Machine-learning estimates, not calculations

α-quartz germania, complex of Ge-site Ag and a C interstitial defect
functional: ML-HSE06
binding energy E$_{b}$ for Ag$_\text{Ge}$′ + C$_\text{i}^{••}$ ⇌ (Ag$_\text{Ge}$-C$_\text{i}$)$^{•}$ (> 0 is attractive): 3.59 eV

monoclinic HfO2 (space group P21/c), interstitial C next to interstitial Li
functional: ML-estimated HSE06
binding energy E$_{b}$ for C$_\text{i}$′′ + Li$_\text{i}^{•}$ ⇌ (C$_\text{i}$-Li$_\text{i}$)′ (> 0 is attractive): 1.14 eV